Machine-learning estimates, not calculations

With estimated r²SCAN+rVV10, we obtain for a TaN (10-11) (P-62m)/CuBSe2 (101) stack (remark: this method failed a lab check: work of separation) a work of separation of 2.21 J/m². With estimated r²SCAN+rVV10, we obtain for a Nb3B2 (111)/PdGe (101) stack a work of separation of 3.42 J/m². Calculations on a tetragonal PbTiO3 (100)/Sb2Se3 (101) stack with estimated r²SCAN+rVV10 yield a work of separation of 0.47 J/m². Calculations on a cubic GeTe (110)/LaLuO3 (100) stack with estimated r²SCAN+rVV10 yield a work of separation of 1.04 J/m². Calculations on P6/mmm LaZn5(11-21) on I4/mcm W5Si3(100) with estimated r²SCAN+rVV10 yield a work of separation of 2.54 J/m². Calculations on a bcc W (111)/CuSbS2 (001) stack with estimated r²SCAN+rVV10 (remark: this method failed a lab check: work of separation) yield a work of separation of 3.21 J/m². Calculations on a HfH2 (101)/Co2MnGa (100) stack with estimated r²SCAN+rVV10 yield a work of separation of 3.61 J/m². Calculations on a Li (110)/Ir3Ge7 (100) stack with estimated r²SCAN+rVV10 yield a work of separation of 2.23 J/m². Calculations on P-62m Pd2Si(10-10) on P-62m NaO(10-10) with estimated r²SCAN+rVV10 (remark: this method failed a lab check: work of separation) yield a work of separation of 1.32 J/m². With estimated r²SCAN+rVV10, we obtain for a Mo (100)/CaTi2O4 (021) stack a work of separation of 3.83 J/m². With estimated r²SCAN+rVV10, we obtain for a MgPdF6 (01-12)/LiC (011) stack a work of separation of 0.84 J/m². Calculations on an YPd3 (100)/GaAs (100) stack with estimated r²SCAN+rVV10 (remark: this method failed a lab check: work of separation) yield a work of separation of 2.89 J/m². Calculations on a tetragonal BaTiO3 (210)/AlInAs2 (100) [zincblende (110)] stack with estimated r²SCAN+rVV10 yield a work of separation of 1.05 J/m². Calculations on Pm-3m YZn(100) on Fm-3m Rh(100) with estimated r²SCAN+rVV10 yield a work of separation of 4.5 J/m². Calculations on Im-3m Mo(110) on C2/c BiVO4(11-1) with estimated r²SCAN+rVV10 (remark: this method failed a lab check: work of separation) yield a work of separation of 1.9 J/m². Calculations on a Ta3B2 (110)/SiO2 (101) (P41212) stack with estimated r²SCAN+rVV10 (remark: this method failed a lab check: work of separation) yield a work of separation of 2.72 J/m². Calculations on a V3B2 (201)/In (110) stack with estimated r²SCAN+rVV10 yield a work of separation of 2.34 J/m². With estimated r²SCAN+rVV10, we obtain for a PtP2 (110)/MgWO4 (010) stack a work of separation of 0.41 J/m². Calculations on a BaMoO4 (001)/KTaO3 (110) stack with estimated r²SCAN+rVV10 yield a work of separation of 0.82 J/m². Calculations on a RbHoS2 (0001)/SnSe2 (0001) stack with estimated r²SCAN+rVV10 yield a work of separation of 0.34 J/m². Calculations on a CaAg (001)/MgB2 (0001) stack with estimated r²SCAN+rVV10 yield a work of separation of 2.93 J/m². Calculations on a Ru2B3 (10-10)/Ta2C (10-10) stack with estimated r²SCAN+rVV10 yield a work of separation of 6.32 J/m². With estimated r²SCAN+rVV10, we obtain for Cmcm TiSi2(021) on R-3m Ba2NF(0001) (remark: this method failed a lab check: work of separation) a work of separation of 0.89 J/m². With estimated r²SCAN+rVV10, we obtain for the NbB (111)/K (110) interface (remark: this method has passed no lab check, and failed one on pairs that react) a work of separation of 0.98 J/m².